Estimates, from a fitted model

For each compound: ML-estimated formation enthalpy [eV/atom]; ML-estimated thermal conductivity [W/(cm K)]; ML-estimated Vickers hardness [GPa]; ML-estimated bulk modulus [GPa]; ML-estimated volume per atom [Å³]
Pb₃Sn₂Sm₆Se₂S₁₂: -1.56, 0.0063, 2.2, 59, 24.4
EuNd₃O₆: -3.68, 0.0292, 8, 131, 15.82
OsTl₂Se₃: -0.30, 0.0120, 1.1, 32.2, 25.6
Rb2SeBr4: -1.24, 0.00450, 0.49, 10.9, 36.3
LaSi₀.₇₅Ge₂.₂₅: -0.57, 0.170, 3.5, 74, 21.3
SnBi2: -0.03, 0.089, 0.8, 41.1, 31.7
Ba₃V₀.₈Al₀.₂O₄.₈ (I4/mcm): -3.01, 0.0117, 5.7, 80, 17.11
SbOs: 0.07, 0.154, 5.6, 164, 18.55
Sb₂H₉N₃F₁₀: -1.33, 0.0086, 0.9, 15.5, 10.57
SmNaF₄: -3.99, 0.0386, 1.9, 70, 13.31
Te₀.₇₇S₀.₂₃: -0.01, 0.0133, 1.0, 19.8, 30.7
MgHOCl (P6₃mc): -2.08, 0.0475, 1.9, 42.0, 12.76
Ni₆Al₂₃Ce₄ (C2/m): -0.52, 0.241, 6.1, 98, 17.16
SbBrTe (P2₁/c): -0.33, 0.0102, 0.74, 21.5, 32.0
NaGaF4: -3.01, 0.0368, 2.1, 51, 12.54
TlSc₂DyTe₅: -1.28, 0.0079, 1.9, 37.5, 30.7